Surrogate-model predictions for real and hypothetical materials (not calculations)

According to ML-DD-r²SCANH with spin-orbit coupling, SnTiO4 (I41/amd, tetragonal) has an estimated electronic band gap of 5.2 eV.